Estimated by a model fitted to DFT

1. wurtzite ZnO, niobium replacing a zinc atom next to an extra, interstitial cobalt atom: ML-estimated HSE06 (remark: shallow levels aren't counted) energy of the +3/+2 transition above the valence band top 1.46 eV
2. HfO2 (Pca21), As on the O site paired with a missing O atom: surrogate HSE06 (remark: shallow levels aren't counted) transition level above valence band (-1/-3) 5.45 eV
3. α-quartz SiO2, B_Si-Fe_Si pair: ML-predicted HSE06 (remark: shallow levels aren't counted) transition level above valence band (0/-1) 2.29 eV
4. fluorite CaF2, Ti_Ca-H_i complex: surrogate HSE06 (remark: shallow levels aren't counted) +3/+2 thermodynamic level (from VBM) 3.85 eV
5. GaSb, Nb on the Ga site paired with a Ga vacancy in the 0 charge state, zinc-blende: surrogate r2SCAN diffusion barrier 1.83 eV
6. C, interstitially diffusing Cr in the 0 charge state, diamond-cubic: ML-estimated r2SCAN migration enthalpy 2.87 eV
7. 3C-SiC, diffusing Ni interstitials in charge state +1: ML-r2SCAN migration barrier 1.91 eV
8. beta-Si3N4 (P63/m), one O atom in place of a host N atom in the first coordination shell of a single Al atom replacing Si: ML-estimated HSE06 neutral binding energy 4.84 eV
9. monoclinic ZrO2, first-neighbour pair formed by Li on the Zr sublattice and Ca at a site normally held by Zr: ML-predicted HSE06 binding energy (positive if they attract) (between neutral defects) 1.22 eV
10. Hf0.5Zr0.5O2 in hafnia's polar orthorhombic form, with Hf and Zr in alternate (001) planes, nearest-neighbor pair of a missing hafnium atom and a La_Hf substitution: ML-HSE06 (remark: shallow levels aren't counted) (-2/-3) level measured from the valence band maximum 1.91 eV
11. beta-Ga2O3 (C2/m), single La atom replacing Ga immediately neighbouring Mo at a site normally held by Ga: ML-estimated HSE06 complex binding energy with E_F at the conduction band's bottom 0.09 eV
12. wurtzite AlN (P63mc), Hf on Al's site next to interstitial Li: ML-HSE06 pair binding energy for a Fermi level at the valence band's top -0.43 eV
13. tetragonal SrTiO3, Cr_i-Cu_i complex: ML-HSE06 (remark: shallow levels aren't counted) +5/+4 thermodynamic level (from VBM) 1.39 eV
14. silicon, extra Be atom between lattice sites and an extra Fe atom between lattice sites side by side: ML-estimated HSE06 binding energy for E_F pinned at the valence band's top -0.32 eV
15. bixbyite Y2O3, Zn on Y's site next to interstitial H: ML-HSE06 (remark: shallow levels aren't counted) energy of the +1/0 transition below the conduction band bottom 4.86 eV
16. sapphire (Al2O3), complex of Mg at an Al site and Re at an Al site: ML-HSE06 binding energy (positive if they attract) (Mg_Al(-1) + Re_Al(-1) → Mg_Al–Re_Al(-2)) -0.34 eV
17. ZnSe (F-43m), diffusing Be interstitials carrying total charge +2, zinc-blende: ML-r2SCAN kinetic barrier to long-range diffusion 0.72 eV
18. α-GaN, In atom occupying a Ga site next to K at a Ga site: ML-estimated HSE06 charge-neutral pair binding energy 0.07 eV
19. TiO2, Ta_Ti with a neighbouring V_Ti in the -3 charge state, anatase: estimated r2SCAN migration enthalpy 2.93 eV
20. rutile GeO2 (P42/mnm), substitutional arsenic on the germanium sublattice paired with a Mn_Ge substitution: ML-HSE06 stabilization energy of the pair in As_Ge(+1) + Mn_Ge(+1) → As_Ge–Mn_Ge(+2) -0.17 eV
21. ZrSiO4 (I41/amd), vacancy-assisted Ga on O sites (with V_O) in the -1 charge state, zircon-type: estimated r2SCAN kinetic barrier to long-range diffusion 3.59 eV
22. wurtzite BeO, zirconium at a beryllium site paired with a nickel atom at an interstitial site: ML-estimated HSE06 binding energy of the complex formed via Zr_Be(-2) + Ni_i(-2) → Zr_Be–Ni_i(-4) 1.14 eV
23. BAs (F-43m), manganese migration by the interstitial mechanism, zinc-blende, charge 0: ML-r2SCAN activation energy for migration 1.81 eV
24. hexagonal La2O3, nearest-neighbor pair of interstitial beryllium and a beryllium atom occupying a lanthanum site: estimated HSE06 energy lowering upon pairing, Be_La(+1) + Be_i(+2) → Be_La–Be_i(+3) 0.81 eV
25. SiGe (F-43m), Cr in interstitial configuration, q = +3, ordered zinc-blende: ML-HSE06 hopping barrier for long-range diffusion 1.29 eV
26. Al (Fm-3m), vacancy-assisted As on Al sites (with V_Al), fcc: estimated r2SCAN long-range migration barrier 0.9 eV
27. h-BN, single H interstitial in the first coordination shell of Ag occupying one B site: estimated HSE06 complex binding energy, Ag_B(-2) + H_i(+1) → Ag_B–H_i(-1) 4.53 eV
28. YOF (R-3m), Zr migration by the interstitial mechanism, rhombohedral, charge +2: estimated r2SCAN migration barrier 1.82 eV
29. InP, Mo atom at an interstitial site with charge +3, zinc-blende: ML-estimated HSE06 energy barrier for diffusion (excluding formation) 1.83 eV
30. LaAlO3 (R-3c), interstitial Hf atoms, q = +4, rhombohedral: ML-estimated r2SCAN migration barrier 2.97 eV
31. c-In2O3, nearest-neighbor pair of Sr on the In site and Cl substituting for O: surrogate HSE06 binding energy (positive if they attract) (Cl_O(+1) + Sr_In(-1) → Cl_O–Sr_In(0)) 0.52 eV
32. zinc-blende CdTe, N_Te substitutional defect paired with one N atom in place of a host Te atom at nearest-neighbour distance: surrogate HSE06 Fermi-level-dependent binding energy at the conduction band's bottom -0.34 eV